monoclinic CuMn$_2$(PO$_4$)$_2$ (space group P2$_1$/c) by ML-r2SCAN+U shifted to the HSE06 gap => predicted absorption threshold measured from the band-gap energy 0.079 eV
monoclinic Na$_2$Cr(GeO$_3$)(PO$_4$) (space group P2$_1$/m) by ML-r2SCAN+U shifted to the HSE06 gap => predicted absorption threshold measured from the band-gap energy 0.239 eV